lanthanum aluminate/BaZrxTi1−xO3 (x = 0.5) heterojunction on CaHfO3(001)
functional: an ML model of a dielectric-dependent hybrid+SOC
remark: this method failed a lab check
valence-band edge of LaAlO3 above that of BaZr0.5Ti0.5O3: 0.2 eV

Sr0.5Pb0.5Zr0.75Ti0.25O3/Sr0.5Pb0.5TiO3 on KNbO3(001)
functional: an ML model of a dielectric-dependent hybrid+SOC
remark: this method failed a lab check
valence-band edge of Sr0.5Pb0.5Zr0.75Ti0.25O3 above that of Sr0.5Pb0.5TiO3: 0.0 eV

SrHf0.5Ti0.5O3/NaNbO3 on Ba0.5Pb0.5TiO3(001)
functional: an ML model of a dielectric-dependent hybrid+SOC
remark: this method failed a lab check
valence-band edge of SrHf0.5Ti0.5O3 above that of NaNbO3: -0.2 eV

Y0.5Bi0.5Sc0.5In0.5O3/CaHf0.25Sn0.75O3 on GdScO3(001)
functional: an ML model of a dielectric-dependent hybrid+SOC
remark: this method failed a lab check
valence-band edge of Y0.5Bi0.5Sc0.5In0.5O3 above that of CaHf0.25Sn0.75O3: 1.6 eV

β-(AlxGa1−x)2O3 (x = 0.625)/β-(AlxGa1−x)2O3 (x = 0.375) heterojunction on β-Ga2O3(001)
functional: an ML model of a dielectric-dependent hybrid+SOC
remark: this method failed a lab check
valence-band edge of β-Al1.25Ga0.75O3 above that of β-Al0.75Ga1.25O3: -0.1 eV

β-AlxIn1−xGaO3 (x = 0.5)/β-AlInxGa1−xO3 (x = 0.25) heterojunction on β-Al1.25Ga0.75O3(010)
functional: an ML model of a dielectric-dependent hybrid+SOC
remark: this method failed a lab check
valence-band edge of β-Al0.5In0.5GaO3 above that of β-AlIn0.25Ga0.75O3: 0.4 eV

CaSnxGe1−xO3 (x = 0.5)/SrHfxSn1−xO3 (x = 0.25) heterojunction on AgTaO3(001)
functional: an ML model of a dielectric-dependent hybrid+SOC
remark: this method failed a lab check
valence-band edge of CaSn0.5Ge0.5O3 above that of SrHf0.25Sn0.75O3: 0.1 eV

lead titanate/LaxBi1−xScO3 (x = 0.5) heterojunction on SrTiO3(001)
functional: an ML model of a dielectric-dependent hybrid+SOC
remark: this method failed a lab check
valence-band edge of PbTiO3 above that of La0.5Bi0.5ScO3: 0.2 eV

SrTixGe1−xO3 (x = 0.75)/calcium stannate heterojunction on K0.5Ag0.5Ta0.75Sb0.25O3(001)
functional: an ML model of a dielectric-dependent hybrid+SOC
remark: this method failed a lab check
valence-band edge of SrTi0.75Ge0.25O3 above that of CaSnO3: 1.0 eV

sodium antimonate/barium stannate heterojunction on Ba0.5Pb0.5Zr0.5Ge0.5O3(001)
functional: an ML model of a dielectric-dependent hybrid+SOC
remark: this method failed a lab check
valence-band edge of NaSbO3 above that of BaSnO3: 0.1 eV

potassium tantalate/SrZrxTi1−xO3 (x = 0.75) heterojunction on SrTiO3(001)
functional: an ML model of a dielectric-dependent hybrid+SOC
remark: this method failed a lab check
valence-band edge of KTaO3 above that of SrZr0.75Ti0.25O3: 0.0 eV

BaxPb1−xZrO3 (x = 0.5)/BaSnxGe1−xO3 (x = 0.5) heterojunction on BaSnO3(001)
functional: an ML model of a dielectric-dependent hybrid+SOC
remark: this method failed a lab check
valence-band edge of Ba0.5Pb0.5ZrO3 above that of BaSn0.5Ge0.5O3: 0.6 eV

β-AlGaO3/β-(AlxGa1−x)2O3 (x = 0.75) heterojunction on β-Al0.25In0.25Ga1.5O3(010)
functional: an ML model of a dielectric-dependent hybrid+SOC
remark: this method failed a lab check
valence-band edge of β-AlGaO3 above that of β-Al1.5Ga0.5O3: 0.1 eV

BaSnxTi1−xO3 (x = 0.25)/LaAlxSc1−xO3 (x = 0.25) heterojunction on KTaO3(001)
functional: an ML model of a dielectric-dependent hybrid+SOC
remark: this method failed a lab check
valence-band edge of BaSn0.25Ti0.75O3 above that of LaAl0.25Sc0.75O3: -0.1 eV

β-Al0.5In0.25Ga1.25O3/β-AlInxGa1−xO3 (x = 0.5) heterojunction on β-Ga2O3(001)
functional: an ML model of a dielectric-dependent hybrid+SOC
remark: this method failed a lab check
valence-band edge of β-Al0.5In0.25Ga1.25O3 above that of β-AlIn0.5Ga0.5O3: 0.0 eV

PbHfO3/LaGa0.25Sc0.75O3 on Ba0.5Sr0.5TiO3(001)
functional: an ML model of a dielectric-dependent hybrid+SOC
remark: this method failed a lab check
valence-band edge of PbHfO3 above that of LaGa0.25Sc0.75O3: 0.8 eV

Ba0.5Pb0.5HfO3/AgSbO3 on SrTiO3(001)
functional: an ML model of a dielectric-dependent hybrid+SOC
remark: this method failed a lab check
valence-band edge of Ba0.5Pb0.5HfO3 above that of AgSbO3: 0.1 eV

β-Al0.25In0.5Ga1.25O3/β-(InxGa1−x)2O3 (x = 0.125) heterojunction on β-AlIn0.25Ga0.75O3(−201)
functional: an ML model of a dielectric-dependent hybrid+SOC
remark: this method failed a lab check
valence-band edge of β-Al0.25In0.5Ga1.25O3 above that of β-In0.25Ga1.75O3: 0.2 eV

β-Al1.5In0.5O3/β-Ga2O3 on β-Al1.25In0.5Ga0.25O3(−201)
functional: an ML model of a dielectric-dependent hybrid+SOC
remark: this method failed a lab check
valence-band edge of β-Al1.5In0.5O3 above that of β-Ga2O3: -0.1 eV

strontium hafnate/LaAlxY1−xO3 (x = 0.5) heterojunction on BaSn0.25Ti0.75O3(001)
functional: an ML model of a dielectric-dependent hybrid+SOC
remark: this method failed a lab check
valence-band edge of SrHfO3 above that of LaAl0.5Y0.5O3: -0.5 eV

BaxSr1−xZrO3 (x = 0.5)/LaxY1−xLuO3 (x = 0.5) heterojunction on BaTiO3(001)
functional: an ML model of a dielectric-dependent hybrid+SOC
remark: this method failed a lab check
valence-band edge of Ba0.5Sr0.5ZrO3 above that of La0.5Y0.5LuO3: -1.0 eV

β-AlGaO3/β-AlInxGa1−xO3 (x = 0.25) heterojunction on β-Al0.25Ga1.75O3(−201)
functional: an ML model of a dielectric-dependent hybrid+SOC
remark: this method failed a lab check
valence-band edge of β-AlGaO3 above that of β-AlIn0.25Ga0.75O3: -0.2 eV

strontium zirconate/BaxSr1−xHfO3 (x = 0.5) heterojunction on Sr0.5Pb0.5Sn0.75Ti0.25O3(001)
functional: an ML model of a dielectric-dependent hybrid+SOC
remark: this method failed a lab check
valence-band edge of SrZrO3 above that of Ba0.5Sr0.5HfO3: 0.0 eV

LaxBi1−xLuO3 (x = 0.5)/strontium titanate heterojunction on PrScO3(001)
functional: an ML model of a dielectric-dependent hybrid+SOC
remark: this method failed a lab check
valence-band edge of La0.5Bi0.5LuO3 above that of SrTiO3: 0.6 eV